Estimates from a network trained on simulations (not first-principles results).

When an amorphous SiO2/HfO2 gate stack with 50% Dy–50% Li oxide dipole layer is calculated with ML-r2SCAN (remark: a learned potential made the glass; this method failed a lab check; the HfO2 is largely crystalline), the threshold voltage shift is -0.677 V.

We ran ML-r2SCAN on amorphous SiO2/HfO2 with an oxide layer of 75% Ta and 25% P (remark: a learned potential made the glass; this method failed a lab check; the HfO2 is largely crystalline) and found that its threshold voltage shift is -0.307 V.

We ran ML-r2SCAN on an amorphous SiO2/HfO2 gate stack with 75% Sn–25% Ta oxide dipole layer (remark: a learned potential made the glass; this method failed a lab check; the HfO2 is largely crystalline) and found that its threshold voltage shift is -0.092 V.

When amorphous SiO2/HfO2 with an oxide layer of 75% V and 25% Dy is calculated with ML-r2SCAN (remark: a learned potential made the glass; this method failed a lab check; the HfO2 is largely crystalline), the threshold voltage shift is -0.215 V.

When an amorphous SiO2/HfO2 gate stack with 75% W–25% Eu oxide dipole layer is calculated with ML-r2SCAN (remark: a learned potential made the glass; this method failed a lab check; the HfO2 is largely crystalline), the threshold voltage shift is -0.247 V.

When an amorphous SiO2/HfO2 gate stack with 50% In–50% Nd oxide dipole layer is calculated with ML-r2SCAN (remark: a learned potential made the glass; this method failed a lab check; the HfO2 is largely crystalline), the threshold voltage shift is -0.383 V.

We ran ML-r2SCAN on an amorphous SiO2/HfO2 gate stack with 75% Ho–25% Po oxide dipole layer (remark: a learned potential made the glass; this method failed a lab check; the HfO2 is largely crystalline) and found that its threshold voltage shift is -0.663 V.

We ran ML-r2SCAN on an amorphous SiO2/HfO2 gate stack with 75% In–25% P oxide dipole layer (remark: a learned potential made the glass; this method failed a lab check; the HfO2 is largely crystalline) and found that its threshold voltage shift is -0.190 V.

When an amorphous SiO2/HfO2 gate stack with 75% Zr–25% Sc oxide dipole layer is calculated with ML-r2SCAN (remark: a learned potential made the glass; this method failed a lab check; the HfO2 is largely crystalline), the threshold voltage shift is -0.087 V.

We ran ML-r2SCAN on an amorphous SiO2/HfO2 gate stack with 3.6×10¹⁴ cations/cm² in its 50% Ho–50% Nb oxide dipole layer (remark: a learned potential made the glass; this method failed a lab check; the HfO2 is largely crystalline) and found that its threshold voltage shift is -0.149 V.

When a-SiO2/a-HfO2 (Sr oxide layer) is calculated with ML-r2SCAN (remark: a learned potential made the glass; this method failed a lab check; the HfO2 is largely crystalline), the threshold voltage shift is -1.148 V.

We ran ML-r2SCAN on amorphous SiO2/HfO2 with an oxide layer of 50% Tb and 50% La (remark: a learned potential made the glass; this method failed a lab check; the HfO2 is largely crystalline) and found that its threshold voltage shift is -0.540 V.

When an amorphous SiO2/HfO2 gate stack with 10.9×10¹⁴ cations/cm² in its 50% Pa–50% Nb oxide dipole layer is calculated with ML-r2SCAN (remark: a learned potential made the glass; this method failed a lab check; the HfO2 is largely crystalline), the threshold voltage shift is -0.203 V.

We ran ML-r2SCAN on an amorphous SiO2/HfO2 gate stack with 50% Tb–50% W oxide dipole layer (remark: a learned potential made the glass; this method failed a lab check; the HfO2 is largely crystalline) and found that its threshold voltage shift is -0.229 V.

We ran ML-r2SCAN on an amorphous SiO2/HfO2 stack with a layer of tin oxide at a cation areal density of 10.9×10¹⁴ cm⁻² (remark: a learned potential made the glass; this method failed a lab check; the HfO2 is largely crystalline) and found that its threshold voltage shift is -0.016 V.

When an amorphous SiO2/HfO2 gate stack with 75% V–25% Ca oxide dipole layer is calculated with ML-r2SCAN (remark: a learned potential made the glass; this method failed a lab check; the HfO2 is largely crystalline), the threshold voltage shift is -0.361 V.

When amorphous SiO2/HfO2 with an oxide layer of 50% La and 50% W is calculated with ML-r2SCAN (remark: a learned potential made the glass; this method failed a lab check; the HfO2 is largely crystalline), the threshold voltage shift is -0.418 V.

We ran ML-r2SCAN on an amorphous SiO2/HfO2 gate stack with 75% Be–25% Mo oxide dipole layer (remark: a learned potential made the glass; this method failed a lab check; the HfO2 is largely crystalline) and found that its threshold voltage shift is 0.077 V.

When an amorphous SiO2/HfO2 stack with a layer of aluminum oxide at a cation areal density of 10.9×10¹⁴ cm⁻² is calculated with ML-r2SCAN (remark: a learned potential made the glass; this method failed a lab check; the HfO2 is largely crystalline), the threshold voltage shift is 0.200 V.

We ran ML-r2SCAN on an amorphous SiO2/HfO2 gate stack with 75% Cs–25% Mo oxide dipole layer (remark: a learned potential made the glass; this method failed a lab check; the HfO2 is largely crystalline) and found that its threshold voltage shift is -1.741 V.

When an amorphous SiO2/HfO2 gate stack with 75% Ga–25% Cs oxide dipole layer is calculated with ML-r2SCAN (remark: a learned potential made the glass; this method failed a lab check; the HfO2 is largely crystalline), the threshold voltage shift is -0.537 V.

When an amorphous SiO2/HfO2 gate stack with 75% Yb–25% Zr oxide dipole layer is calculated with ML-r2SCAN (remark: a learned potential made the glass; this method failed a lab check; the HfO2 is largely crystalline), the threshold voltage shift is -0.199 V.

We ran ML-r2SCAN on amorphous SiO2/HfO2 with an oxide layer of Cs (remark: a learned potential made the glass; this method failed a lab check; the HfO2 is largely crystalline) and found that its threshold voltage shift is -2.185 V.

When an amorphous SiO2/HfO2 gate stack with 75% Ra–25% Hg oxide dipole layer is calculated with ML-r2SCAN (remark: a learned potential made the glass; this method failed a lab check; the HfO2 is largely crystalline), the threshold voltage shift is -1.259 V.

When amorphous SiO2/HfO2 with an oxide layer of 50% La and 50% Sm is calculated with ML-r2SCAN (remark: a learned potential made the glass; this method failed a lab check; the HfO2 is largely crystalline), the threshold voltage shift is -0.580 V.

We ran ML-r2SCAN on an amorphous SiO2/HfO2 gate stack with 3.6×10¹⁴ cations/cm² in its 50% Pm–50% Zr oxide dipole layer (remark: a learned potential made the glass; this method failed a lab check; the HfO2 is largely crystalline) and found that its threshold voltage shift is -0.329 V.

We ran ML-r2SCAN on an amorphous SiO2/HfO2 gate stack with 75% Y–25% Tc oxide dipole layer (remark: a learned potential made the glass; this method failed a lab check; the HfO2 is largely crystalline) and found that its threshold voltage shift is -0.362 V.

When an amorphous SiO2/HfO2 gate stack with 75% Na–25% Ga oxide dipole layer is calculated with ML-r2SCAN (remark: a learned potential made the glass; this method failed a lab check; the HfO2 is largely crystalline), the threshold voltage shift is -1.212 V.

When amorphous SiO2/HfO2 with an oxide layer of 50% Be and 50% Li, at 3.6×10¹⁴ cations/cm² is calculated with ML-r2SCAN (remark: a learned potential made the glass; this method failed a lab check; the HfO2 is largely crystalline), the threshold voltage shift is -0.450 V.

When amorphous SiO2/HfO2 with an oxide layer of 50% Be and 50% P is calculated with ML-r2SCAN (remark: a learned potential made the glass; this method failed a lab check; the HfO2 is largely crystalline), the threshold voltage shift is -0.133 V.

We ran ML-r2SCAN on an amorphous SiO2/HfO2 stack with a layer of thorium oxide at a cation areal density of 3.6×10¹⁴ cm⁻² (remark: a learned potential made the glass; this method failed a lab check; the HfO2 is largely crystalline) and found that its threshold voltage shift is -0.413 V.

When an amorphous SiO2/HfO2 gate stack with 75% Ac–25% Ba oxide dipole layer is calculated with ML-r2SCAN (remark: a learned potential made the glass; this method failed a lab check; the HfO2 is largely crystalline), the threshold voltage shift is -0.826 V.